Estimates from a network trained on simulations for materials that may not exist (not calculations)

When K₄MnPu₃O₁₂ in Im3̄m is calculated with ML-r2SCAN meta-GGA, the effective hole mass is 1.94 m_e.
When amorphous Si31Ga6Zr63 is calculated with ML-r²SCAN with HSE06's shift (remark: a learned potential made the glass; this method failed a lab check), the estimated optical band gap (Tauc) is 2.88 eV.
When NaCeNiF₆ in P3̄1c is calculated with ML-PBEsol+U (remark: without LO-TO splitting), the top zone-centre optical mode is 468 cm^-1.
When a W(110) coating on diamond-type C(001) is calculated with ML-r²SCAN+rVV10 (remark: this method failed a lab check), the work of separation W_sep is 4.58 J/m².
We ran ML-r2SCAN meta-GGA on Ba₂Sr₉InCoIr₂ in P6₃/mmc and found that its formation energy is -0.13 eV per atom.
We ran ML-r2SCAN meta-GGA on the TaRhB (210) surface in Pbam and found that its WF is 4.66 eV.
When the Li₂Al₃Ir₄Pb₂Au (100) surface in Cm is calculated with ML-r2SCAN meta-GGA, the NH₃ adsorption energy (r2SCAN) is -0.85 eV.
We ran ML-r2SCAN meta-GGA on the HfTa₂W₄ (130) surface in I4 and found that its WF is 4.05 eV.
When amorphous Si:H (78 at.% Si and 22 at.% H, 2.759 g/cm3) is calculated with ML-r²SCAN+rVV10 (remark: a learned potential made the glass), the formation energy E_f is 0.29 eV per atom.
When the point defect O_{F} in C₂S₂F₄ in Pbca is calculated with an ML model of the study of a defect (r²SCAN+rVV10, against HSE06's band edges, with one trapped carrier's self-interaction removed) (remark: further charges may be stable), the ΔHf of the defect at EF = E_VBM + Eg/2 in its most favorable growth limit is 0.61 eV.
We ran ML-HSE06 hybrid DFT on the point defect V_{N} in Sc₃Si₆N₁₁ in P4bm (remark: further charges may be stable) and found that its trap level Et − Ev (1+/0) is 3.21 eV.
When the point defect Na_{Cd} in CdGa₄As₄Se in R3m (under the most favorable growth conditions for the defect) is calculated with ML-r²SCAN+rVV10 with HSE06 band edges (remark: further charges may be stable), the defect formation energy E^f for a mid-gap Fermi level is 0.79 eV.
We ran ML-r²SCAN+rVV10 on Hf₃AlC₂ in P6₃/mmc and found that its shear modulus G is 137 GPa.
We ran ML-r2SCAN meta-GGA on RaSn(AsO₄)₂ in P1̄ (remark: without LO-TO splitting) and found that its top zone-centre optical mode is 923 cm^-1.
We ran ML-r²SCAN+rVV10 on Ca₂Sb₇I in P2₁/m (T/K = 300) and found that its monoisotopic lattice thermal conductivity is 0.91 W/mK.
We ran ML-r2SCAN meta-GGA on Rh₄Cu₂B₃ in Amm2 and found that its formation energy is -0.30 eV per atom.
When amorphous Sn₂₅.₂W₄.₆Zn₃O₆₇.₂ is calculated with ML-r²SCAN+rVV10 (remark: a learned potential made the glass), the formation energy E_f is -1.80 eV per atom.
When the point defect In_{Ti} in Sr₂InTiS₅ in Cmc2₁ (under the most favorable growth conditions for the defect) is calculated with ML-r²SCAN with HSE06 band edges (remark: further charges may be stable), the defect formation energy E^f for a mid-gap Fermi level is 0.72 eV.
When Rb2TcH9 in P-62m is calculated with ML-r2SCAN meta-GGA, the static dielectric constant is 6.21.
When the (001) surface of Mg2Ge2Sb3As in C2 (from the bulk band edges) is calculated with ML-HSE06 hybrid DFT, the ionization potential (IP) is 4.59 eV.
When the Sr₂Cu₃Ga₅ (010) surface in Ibam is calculated with ML-r2SCAN meta-GGA, the surface formation energy is 0.95 J/m².
When the orthorhombic RuAs₂(010)/orthorhombic GeAsSe(001) interface is calculated with ML-r²SCAN+rVV10 with HSE06 band edges, the valence band offset (film relative to the substrate) is 0.50 eV.
When ML MoSe₂ contacted by RhTe₂ is calculated with ML-r²SCAN+rVV10 with HSE06 band edges (remark: this method failed a lab check), the n-type Schottky barrier height is 0.99 eV.
We ran ML-r²SCAN+rVV10 with HSE06 band edges on Al on In's site in InAlN2 in P-4m2 (in the growth that favours it most) (remark: further charges may be stable) and found that its defect formation energy E^f for a mid-gap Fermi level is -0.07 eV.